Estimates, from a fitted model

For each compound: ML-estimated heat of formation [eV per atom]; ML-estimated bulk modulus [gigapascals]
Cd<sub>2</sub>In -0.03, 48.2
CdVO<sub>5</sub> -1.57, 54
Na<sub>2</sub>KH<sub>3</sub> -0.30, 19.1
strontium scandate -3.73, 151
Cs2K2Ca2ReF12 -3.27, 37.9
Ba5Nb3ClO15 -2.94, 79
VY<sub>1.6</sub>Cu<sub>0.4</sub> -0.02, 62
Pnma LaBSe3 -1.28, 49.1
InAsO4 -1.69, 88
NaLaYH<sub>7</sub> -0.55, 47.6
GeSb<sub>2</sub>O<sub>6</sub> -1.65, 120
RbCa<sub>4</sub>H<sub>9</sub> -0.57, 35.0
iron trihydride 0.08, 107
Y<sub>2</sub>Ga -0.56, 60
Cmce As<sub>0.87</sub>P<sub>0.13</sub> 0.01, 30.1
gadolinium monoxide (Fm-3m) -3.13, 151
Nb2Si2O -1.24, 189
CeTi<sub>2</sub>S<sub>6</sub> -1.66, 55
HfAl<sub>0.93</sub>Zn<sub>2.07</sub> -0.40, 110
Mg<sub>2</sub>Ir<sub>3</sub> -0.30, 187
Ba<sub>4</sub>Al<sub>2</sub>H<sub>22</sub>CO<sub>20</sub> -1.77, 33.3
LiZr 0.02, 47.3
Zn<sub>2</sub>Se<sub>9</sub> -0.25, 22.0
dititanium oxide -1.96, 191
Na<sub>2</sub>H<sub>2</sub>SeO<sub>5</sub> -1.38, 28.9
La<sub>2</sub>Pt<sub>2</sub>O<sub>5</sub> -2.37, 161
GdSn -0.84, 61
dititanium carbide -0.76, 158
TiC0.9322Os0.0288 -0.95, 243
Zr3CoN -0.96, 157
Ga<sub>4</sub>Cu<sub>5</sub>Pt -0.26, 130
Rb<sub>2</sub>ReBr<sub>6</sub> -1.23, 14.8